Formula  Space group  Theory  Electronic permittivity
triclinic ordered MnSn1.5Ge0.5O6  P1, #1  ML-PBEsol+U, on the structure from r²SCAN+U  6.39